orthorhombic LaSbGe (Pnma, no. 62) by ML-r²SCAN -> vibrational free energy F_vib at T = 298 K -51 meV per atom
ZrMnBiSbO6 (P21/c) by ML-r2SCAN+U -> vibrational free energy F_vib at T = 298 K 21 meV per atom
tetragonal Ti2Ga3Cu2Ir3 (P4_2/mnm, no. 136) by ML-r²SCAN -> vibrational free energy F_vib at T = 298 K -23 meV per atom
orthorhombic Ba2CaLa6Ni3O15 (Immm, no. 71) by ML-r2SCAN+U -> vibrational free energy F_vib at T = 298 K 9 meV per atom
orthorhombic BaTeF6 (Fdd2, no. 43) by ML-r²SCAN -> vibrational free energy F_vib at T = 298 K -5 meV per atom
trigonal silver ferricyanide (Ag3Fe(CN)6) (P-31m, no. 162) by ML-r²SCAN -> vibrational free energy F_vib at T = 298 K 51 meV per atom
monoclinic Sr4Mn6W2O17 (C2/m, no. 12) by ML-r2SCAN+U -> vibrational free energy F_vib at T = 298 K 25 meV per atom
monoclinic RbCrV2O7 (P2/c, no. 13) by ML-r2SCAN+U -> vibrational free energy F_vib at T = 298 K 47 meV per atom
tetragonal Li4MnCl6F (I-4m2, no. 119) by ML-r2SCAN+U -> vibrational free energy F_vib at T = 298 K -9 meV per atom
K2ScSi4O10F (I4/m) by ML-r²SCAN -> vibrational free energy F_vib at T = 298 K 59 meV per atom
rhombohedral Co(BCl4)Cl (R3, no. 146) by ML-r2SCAN+U -> vibrational free energy F_vib at T = 298 K -6 meV per atom
orthorhombic lithium scandium tetrafluoride (LiScF4) (Pbcn, no. 60) by ML-r²SCAN -> vibrational free energy F_vib at T = 298 K 30 meV per atom
Sr4MgSe5 (R-3m) by ML-r2SCAN+rVV10 -> vibrational free energy F_vib at T = 298 K -41 meV per atom
monoclinic Sr2Cu2P2Te2O13 (C2/c, no. 15) by ML-r²SCAN -> vibrational free energy F_vib at T = 298 K 43 meV per atom
cubic PbOSe (P2_13, no. 198) by ML-r²SCAN -> vibrational free energy F_vib at T = 298 K -34 meV per atom
Y2SbIrO8 (P-1) by ML-r²SCAN -> vibrational free energy F_vib at T = 298 K 43 meV per atom
rhombohedral ScWN3 (R3c, no. 161) by ML-r²SCAN -> vibrational free energy F_vib at T = 298 K 49 meV per atom
hexagonal CsNaY2O4 (P6_3, no. 173) by ML-r²SCAN -> vibrational free energy F_vib at T = 298 K 11 meV per atom
orthorhombic AcGaN2 (Pmc2_1, no. 26) by ML-r²SCAN -> vibrational free energy F_vib at T = 298 K 18 meV per atom
SrBiTe2Br (Cmcm) by ML-r²SCAN -> vibrational free energy F_vib at T = 298 K -75 meV per atom
Nb7Ni6 mu phase by ML-r²SCAN -> vibrational free energy F_vib at T = 298 K -12 meV per atom
Na2MoO3(TeO3) (Pnma) by ML-r²SCAN -> vibrational free energy F_vib at T = 298 K 28 meV per atom
monoclinic LuWO4 (P2/c, no. 13) by ML-r2SCAN+U -> vibrational free energy F_vib at T = 298 K 38 meV per atom
NaAlMo2O8 (R3c) by ML-r²SCAN -> vibrational free energy F_vib at T = 298 K 44 meV per atom